crystal & symmetry & functional & result \\
\hline
CaMnOS & Cmc21 & ML-r2SCAN & effective mass (holes) 5.3 m0 \\
potassium thallium scandium oxide K₄Tl₃ScO₈ & R3̄m & ML-r2SCAN & effective mass (holes) 2.22 m0 \\
lithium strontium aluminum nitride LiSrAl₃N₄ & P1̄ & ML-r2SCAN & effective mass (holes) 1.54 m0 \\
Fe₂Ge₂O₇ & C2/c & ML-r²SCAN, averaged at 300 K, over all directions & direction-averaged hole mass 5.4 m0 \\
C₁₀H₉BrN₂Se₃ & P1̄ & ML-r²SCAN+rVV10 & effective mass (holes) 4.7 m0 \\
Be₆PN₂F₃ & C2/m & ML-r²SCAN+rVV10 & effective mass (holes) 0.87 m0 \\
scandium tin lead selenide Sc₂Sn₃Pb₃Se₈ & C2/m & ML-r²SCAN+rVV10, without spin-orbit coupling, averaged at 300 K, over all directions & direction-averaged hole mass 0.189 m0 \\
potassium uranium selenide K₄USe₅ & I4 & ML-r²SCAN+rVV10 & effective mass (holes) 4.9 m0 \\
Ca2Ag2HgBF13 & Cm & ML-r2SCAN & effective mass (holes) 11.9 m0 \\
holmium gallium oxide Ho₃Ga₅O₁₂ & Ia3̄d & ML-r2SCAN & effective mass (holes) 5.5 m0 \\
CsScHf3Zr8N16 & R-3m & an ML model of a calculation of effective masses (r²SCAN on HSE06's structure, without spin-orbit coupling) & direction-averaged hole mass 1.12 m0 \\
C₁₀H₂₂Br₂CuN₂O₈S₂ & P1̄ & ML-r²SCAN+rVV10 & effective mass (holes) 15.4 m0 \\
MgVTeO₆ & P3̄1c & ML-r2SCAN & effective mass (holes) 7.7 m0 \\
rubidium silver plutonium telluride RbAgPuTe₃ & Cmcm & ML-r2SCAN & effective mass (holes) 1.23 m0 \\
RbP4N7 & Pnma & ML-r2SCAN & effective mass (holes) 2.23 m0 \\
zinc iridium sulfide Zn₂Ir₂S₅ & P4/mbm & ML-r²SCAN+rVV10 & effective mass (holes) 0.89 m0 \\
KCuPO₄ & C2/c & ML-r2SCAN & effective mass (holes) 9.1 m0 \\
radium copper magnesium oxide RaCuMg₁₄O₁₆ & Pmmm & ML-r2SCAN & effective mass (holes) 4.0 m0 \\
K₆Te₂S & Cm & ML-r²SCAN+rVV10 & effective mass (holes) 7.3 m0 \\
KSc₂Ge₂IrO₁₃F₆ & P1̄ & ML-r2SCAN & effective mass (holes) 9.9 m0 \\
francium potassium scandium bromide Fr₂KScBr₆ & Fm3̄m & ML-r²SCAN+rVV10 & effective mass (holes) 2.37 m0 \\
KRbNa₂Ag₂Sb₂ & F222 & ML-r²SCAN+rVV10 & effective mass (holes) 0.88 m0 \\
cesium aluminum tin sulfide CsAlSn₄S₁₀ & P1̄ & ML-r²SCAN+rVV10 & effective mass (holes) 2.12 m0 \\
RbCaAsO4 & Cmcm & ML-r2SCAN & effective mass (holes) 3.7 m0 \\
KCu(CO₃)F & P6̄c2 & ML-r2SCAN & effective mass (holes) 3.09 m0 \\
magnesium manganese gallium selenide MgMnGa₄Se₈ & P4̄ & ML-r²SCAN+rVV10 & effective mass (holes) 2.90 m0 \\
potassium magnesium beryllium selenide K₁₂Mg₃BeSe₈ & R3̄c & ML-r²SCAN+rVV10 & effective mass (holes) 12.5 m0 \\
YSc₂O₄Cl & P4/mmm & ML-r2SCAN & effective mass (holes) 1.68 m0 \\
C₁₅H₈ClN₂O₃Re & P1̄ & ML-r²SCAN+rVV10 & effective mass (holes) 15.6 m0 \\
Lu(OH)2I & P21/m & ML-r²SCAN+rVV10 & effective mass (holes) 0.83 m0 \\
cesium potassium sodium telluride CsKNa₂Te₂ & P2/c & ML-r²SCAN+rVV10 & effective mass (holes) 1.79 m0 \\
W8H8CuN4NaS2Se4 & P21/c & ML-r²SCAN+rVV10 & effective mass (holes) 1.45 m0 \\